Estimates, from a fitted model

# ML-estimated unit-cell parameter a [ångströms]; ML-estimated thermal conductivity k [W/(m K)]; ML-estimated melting point T_m [K]
R-3 BiSiS3, 7.5 1.2 1019
P-62m GaNiY, 6.8 13 1408
I4/mmm Ca(AgP)2, 4.11 14 1305
Im-3 CaCu3Si4O12, 8.1 4.8 1571
GeH6MoO8 (#141), 6.6 2.0 588
Al3DyBa3O9 (#185), 8.2 1.7 2069
ErH3 (erbium trihydride) (#221), 5.16 6.9 1378
SnPtMg2 (#194), 4.76 42 1318
BiZnK (#129), 4.70 1.8 924
P-3m1 CsK2AlP2O8, 5.68 1.4 1308
Nb2NiCa3O9 (#194), 5.29 2.2 2128
H5SeCuO6 (#86), 8.2 2.0 595
RhZnKF6 (#227), 8.9 1.7 1058
Yb0.3SnSm0.7Pt2 (#194), 5.20 15 1818
La0.87Ho0.13 (#166), 4.89 9 1213
I4/mmm NaErRu11H, 6.9 17 1787